Estimates for ideal, clean interfaces

| compound | method | remark | work of separation [J/m²] |
|---|---|---|---|
| tetragonal FePt (100) covered by cubic Cs (100) | estimated r2SCAN+rVV10 | - | 1.5 |
| Fd-3m HfMo2(110) on R-3m CdCN2(11-20) | estimated r2SCAN+rVV10 | this method failed a lab check: work of separation | 2.4 |
| I4/mcm Zr2Ni(101) on I4/mmm Hf3Te2(001) | estimated r2SCAN+rVV10 | - | 1.4 |
| rhombohedral NaHF2 (11-20) covered by tetragonal HfSiO4 (100) | estimated r2SCAN+rVV10 | - | 0.9 |
| tetragonal Ba4As2O (110) covered by hexagonal LaSeF (0001) | estimated r2SCAN+rVV10 | - | 1.2 |
| monoclinic LaNbO4 (110) covered by cubic Pt (111) | estimated r2SCAN+rVV10 | this method failed a lab check: work of separation | 1 |
| TiSi2 (001) [Fddd] covered by hexagonal NdGa2 (0001) | estimated r2SCAN+rVV10 | - | 2.8 |
| monoclinic Pd7Se2 (10-1) covered by orthorhombic ZrSi2 (010) | estimated r2SCAN+rVV10 | - | 3.7 |
| Fm-3m ScN(100) on P-4m2 InGaSb2(100) [zincblende (110)] | estimated r2SCAN+rVV10 | - | 0.5 |
| cubic GaAs (110) covered by tetragonal ThSiO4 (100) | estimated r2SCAN+rVV10 | - | 0.5 |
| cubic Na2O (111) covered by cubic LaPb3 (100) | estimated r2SCAN+rVV10 | this method failed a lab check: work of separation | 0.7 |
| trigonal CdAs2O6 (10-10) covered by cubic Nb (110) | estimated r2SCAN+rVV10 | this method failed a lab check: work of separation | 4.8 |
| NiAl (110)/B-ended TiB2 (0001) interface | estimated r2SCAN+rVV10 | this method has passed no lab check, and failed one on pairs that react | 3.9 |
| cubic Na2Te (110) covered by cubic YRh2 (100) | estimated r2SCAN+rVV10 | this method failed a lab check: work of separation | 1.2 |
| cubic CsF (100) covered by tetragonal BaCu2O2 (112) | estimated r2SCAN+rVV10 | - | 0.5 |
| cubic LiAlSi (100) covered by cubic GaSb (100) | estimated r2SCAN+rVV10 | - | 2.4 |
| cubic ScNi2 (100) covered by cubic Ta (110) | estimated r2SCAN+rVV10 | - | 4.3 |
| F-43m BN(110) on I-42d CuAlS2(110) | estimated r2SCAN+rVV10 | - | 1.1 |
| P4mm PbTiO3(100) on R-3m RbHoSe2(11-20) | estimated r2SCAN+rVV10 | - | 0.9 |
| Pm-3m FeCo(110) on I-42d CuBSe2(110) | estimated r2SCAN+rVV10 | this method failed a lab check: work of separation | 2 |
| Fd-3m TiW(110) [bcc (110)] on Pm-3m AuZn(110) | estimated r2SCAN+rVV10 | - | 3.9 |
| orthorhombic PbBr2 (100) covered by TiSi2 (111) [Fddd] | estimated r2SCAN+rVV10 | this method failed a lab check: work of separation | 0.3 |
| hexagonal NbN (10-10) covered by tetragonal Y2BiO2 (001) | estimated r2SCAN+rVV10 | - | 2.9 |
| hexagonal MoSe2 (0001) covered by cubic YPt3 (110) | estimated r2SCAN+rVV10 | this method failed a lab check: work of separation | 1.6 |
| cubic Li2S (110) covered by hexagonal NbAu2 (11-20) | estimated r2SCAN+rVV10 | this method failed a lab check: work of separation | 1.4 |
| cubic ZnGa2O4 (111) covered by hexagonal Ti (0001) | estimated r2SCAN+rVV10 | this method failed a lab check: work of separation | 4 |
| F-43m InP(110) on Pnma SrHfO3(010) | estimated r2SCAN+rVV10 | - | 0.8 |
| orthorhombic ScAlO3 (001) covered by hexagonal NbB2 (10-11) | estimated r2SCAN+rVV10 | this method failed a lab check: work of separation | 1.5 |
| Fm-3m Pb(111) on Fm-3m HoTe(100) | estimated r2SCAN+rVV10 | - | 0.9 |
| monoclinic Zn2V2O7 (021) covered by cubic ScNiBi (110) | estimated r2SCAN+rVV10 | - | 2 |
| cubic AgI (111)A covered by rhombohedral Ni3S2 (21-31) | estimated r2SCAN+rVV10 | this method failed a lab check: work of separation | 0.4 |
| trigonal SnS2 (0001) covered by monoclinic Ba2Bi2O5 (100) | estimated r2SCAN+rVV10 | - | 0.3 |